Surrogate-model predictions

1. tetragonal SrGa4(101) grown on hexagonal hafnium diboride (10-11): estimated r2SCAN+rVV10 separation work 2.3 J/m^2
2. Pm-3m YZn(100) on Fm-3m KCl(100): estimated r2SCAN+rVV10 (remark: this method failed a lab check: work of separation) separation work 0.3 J/m^2
3. tetragonal V8N(100) grown on anti-ThCr2Si2-type Gd2BiO2(103): estimated r2SCAN+rVV10 separation work 3.1 J/m^2
4. I4/mcm Ta2Si(211) on Fm-3m Co2MnSi(111): estimated r2SCAN+rVV10 separation work 4.6 J/m^2
5. L12 HfIr3(100) grown on cubic HfW2(111): estimated r2SCAN+rVV10 separation work 6.8 J/m^2
6. BaO-terminated barium zirconate (001) (cubic perovskite structure)–iron(110) interface: estimated r2SCAN+rVV10 (remark: this method failed a lab check: a work of adhesion's change between two substrates) ideal work of separation (W_sep) 1.2 J/m^2
7. cubic strontium zirconate (110) grown on cubic barium stannate (110): estimated r2SCAN+rVV10 separation work 3.2 J/m^2
8. tantalum hemicarbide (01−12) (anti-CdI2 structure)–Pt3Sn(111) interface: estimated r2SCAN+rVV10 (remark: this method has passed no lab check, and failed one on pairs that react) ideal work of separation (W_sep) 4 J/m^2